Within ML-r2SCAN+D3, amorphous Si18Ge10Se72 (remark: a learned potential made the glass) is found to have an estimated E$_{gap}$ (excl. tail states) of 1.97 eV.

amorphous Ga41Ge16Te34S9 was studied in ML-HSE06 (remark: a learned potential made the glass), where its estimated E$_{gap}$ (excl. tail states) equals 1.79 eV.

a-Sb$_{21}$Si$_{25}$Ga$_{15}$Te$_{33}$Se$_{6}$ was studied in ML-r2SCAN+D3 (remark: a learned potential made the glass), where its estimated E$_{gap}$ (excl. tail states) equals 1.22 eV.

amorphous 26.1Al$_{2}$O$_{3}$-50.7MgO-23.1Sc$_{2}$O$_{3}$ (mol%) was studied in ML-r²SCAN (remark: a learned potential made the glass), where its estimated band gap including tail states equals 3.96 eV.

Within ML-HSE06, amorphous Se89Sc8Ta3 oxynitride with 18% N (remark: a learned potential made the glass) is found to have an estimated band gap including tail states of 3.52 eV.

Within ML-HSE06, amorphous Sb57Y31Ti12 oxynitride with 25% N (remark: a learned potential made the glass) is found to have an estimated band gap including tail states of 3.03 eV.

a-Si$_{0.54}$Ta$_{0.31}$Al$_{0.15}$O$_{1.539}$N$_{0.361}$ was studied in ML-HSE06 (remark: a learned potential made the glass), where its estimated band gap including tail states equals 3.73 eV.

a-Ge$_{41}$Si$_{8}$Se$_{51}$ was studied in ML-HSE06 (remark: a learned potential made the glass), where its estimated E$_{gap}$ (excl. tail states) equals 1.94 eV.

Within ML-r2SCAN+D3, a-Ge$_{16}$As$_{5}$S$_{32}$Se$_{47}$ (remark: a learned potential made the glass) is found to have an estimated E$_{gap}$ (excl. tail states) of 1.99 eV.

a-As$_{16}$Se$_{84}$ was studied in ML-HSE06 (remark: a learned potential made the glass), where its estimated E$_{gap}$ (excl. tail states) equals 2.16 eV.

amorphous Ge16Ga20Se64 was studied in ML-HSE06 (remark: a learned potential made the glass), where its estimated E$_{gap}$ (excl. tail states) equals 2.24 eV.

amorphous Ta62Se29Ti9 oxynitride with 21% N was studied in ML-r²SCAN (remark: a learned potential made the glass), where its estimated band gap including tail states equals 2.46 eV.

Within ML-HSE06, a-Ge$_{38}$Si$_{11}$Sb$_{7}$Se$_{24}$Te$_{20}$ (remark: a learned potential made the glass) is found to have an estimated E$_{gap}$ (excl. tail states) of 1.52 eV.

amorphous Al82Ti18 oxide was studied in ML-r²SCAN (remark: a learned potential made the glass), where its estimated band gap including tail states equals 3.18 eV.

a-Si$_{40}$Sb$_{25}$Se$_{18}$Te$_{17}$ was studied in ML-HSE06 (remark: a learned potential made the glass), where its estimated E$_{gap}$ (excl. tail states) equals 1.58 eV.

amorphous Sc65Si35 oxynitride with 39% N was studied in ML-r²SCAN (remark: a learned potential made the glass), where its estimated band gap including tail states equals 3.00 eV.

amorphous Ga22Sb6Ge7S65 was studied in ML-HSE06 (remark: a learned potential made the glass), where its estimated E$_{gap}$ (excl. tail states) equals 2.64 eV.

amorphous Si87Y10La3 oxynitride with 16% N was studied in ML-r²SCAN (remark: a learned potential made the glass), where its estimated band gap including tail states equals 3.77 eV.

a-Y$_{0.6}$Ta$_{0.4}$O$_{1.527}$N$_{0.249}$ was studied in ML-HSE06 (remark: a learned potential made the glass), where its estimated band gap including tail states equals 4.14 eV.

Within ML-HSE06, amorphous As71Ti29 oxynitride with 9% N (remark: a learned potential made the glass) is found to have an estimated band gap including tail states of 3.51 eV.

a-AlO$_{0.814}$N$_{0.458}$ was studied in ML-r²SCAN (remark: a learned potential made the glass), where its estimated band gap including tail states equals 2.92 eV.

a-As$_{21}$Sb$_{11}$Se$_{64}$Te$_{4}$ was studied in ML-r2SCAN+D3 (remark: a learned potential made the glass), where its estimated E$_{gap}$ (excl. tail states) equals 1.40 eV.

a-Sr$_{0.58}$Ga$_{0.31}$La$_{0.11}$O$_{0.669}$N$_{0.36}$ was studied in ML-r²SCAN (remark: a learned potential made the glass), where its estimated band gap including tail states equals 2.04 eV.

a-Si$_{12}$Ga$_{3}$Se$_{85}$ was studied in ML-HSE06 (remark: a learned potential made the glass), where its estimated E$_{gap}$ (excl. tail states) equals 2.30 eV.